Rough figures, taken from calculations and perturbed at random.

If you need the ΔE relative to the closest pair (lowest found, q = +2, d = 4.49 Å) for F on O's site next to Ge on Y's site in cubic Y2O3 (Ia-3), approximate r²SCAN gives about 0.30 eV.
Using approximate LDA (VASP, on a learned potential's structure, mesh ang: 40), we find that the E_seg per defect for the Mo Σ3(112) grain boundary with O substituted at the loose site (2× supercell) is about 0.13 eV.
Approximate r2SCAN+rVV10 with HSE06 band edges predicts the valence band lineup (HfSe2 measured from MoSSe) for MoSSe/HfSe2 bilayer (remark: this method failed a lab check: barrier for holes) to be about -0.5 eV.
In this work, the energy at the top of the highest solute-atom jump for migration of the Ge_Al–V_Al pair in Al2O3 (C2/m, θ-phase, -2 charge state) at the approximate HSE level is about 2.9 eV.
Based on approximate r²SCAN, the unrelaxed interfacial separation energy per unit area for a GaPt gate electrode on a-SiO2 (remark: a learned potential made the glass) is estimated at about 0.04 J/m².
Modelling Sb in a void on the film side of the a-Ti0.50Si0.50/Si interface (sample 11, site 1, coordinated by 3 Ti and 5 Si) with approximate r2SCAN (VASP, relaxed, spin orbit: False), one finds that the electron SBH shift is about 0.03 eV.
For P-3m1 Ge2As2Te5(0001) on P63/mmc WS2(0001), the conduction band lineup (Ge2As2Te5 measured from WS2) at the approximate r2SCAN+rVV10 with HSE06 band edges level of theory is -0.3 eV.
For C_Ge or C_Si at the Ge/Si(001) interface (1.69×10¹⁴ per cm²), the segregation energy from bulk Si expected from approximate HSE is about 0.00 eV.
Within approximate HSE06 + SOC, the electron SBH shift for a-Ti0.50Si0.50/Si interface model 9 with Al_Si in plane 4 (site 4, 4 Si in the first shell) comes to 0.72 eV.
Checked the approximate HSE energy of the Al-site substitutional defect in the first atomic layer on the AlAs side, relative to the primary interface site for Sc replacing Al or Ga at the interface of AlAs grown on GaAs(001) (1.56×10¹⁴ per cm²) and got 0.01 eV.
Here the upper bound on the 3D migration barrier for Mg migration by the interstitial mechanism in BeO (P63mc, wurtzite, charge +2) (remark: In r2SCAN a form with the displaced host atom further from the guest, or the host further rearranged, lies up to 0.2 eV below the lowest compact form) is given by approximate r²SCAN as about 1.48 eV.
